{"formula": "Mo2CsBr8", "sg": "Cmc21, no. 36", "case": "at a temperature of 300 K", "xc": "ML-r2SCAN+U+rVV10", "median τ of heat-carrying phonons [ps]": 8}
{"formula": "pyrochlore Ru2Y2O7", "case": "at a temperature of 300 K", "xc": "ML-DFT (r2SCAN)", "median τ of heat-carrying phonons [ps]": 18}
{"formula": "triclinic NbRbO3", "case": "at a temperature of 300 K", "xc": "ML-DFT (r2SCAN)", "median τ of heat-carrying phonons [ps]": 1.0}
{"formula": "Sc3BO6", "sg": "Cmc21, no. 36", "case": "at a temperature of 300 K", "xc": "ML-DFT (r2SCAN)", "median τ of heat-carrying phonons [ps]": 5}
{"formula": "Ni2LiAs3O10", "sg": "P21/m, no. 11", "case": "at a temperature of 300 K", "xc": "ML-r2SCAN+U", "median τ of heat-carrying phonons [ps]": 10}
{"formula": "SnCdCaO4", "sg": "Imma, no. 74", "case": "at a temperature of 300 K", "xc": "ML-DFT (r2SCAN)", "median τ of heat-carrying phonons [ps]": 21}
{"formula": "TiSm2CaO6", "sg": "R3, no. 146", "case": "at a temperature of 300 K", "xc": "ML-DFT (r2SCAN)", "median τ of heat-carrying phonons [ps]": 16}
{"formula": "Au4CuZnF16", "sg": "R-3c, no. 167", "case": "at a temperature of 300 K", "xc": "ML-DFT (r2SCAN)", "median τ of heat-carrying phonons [ps]": 7}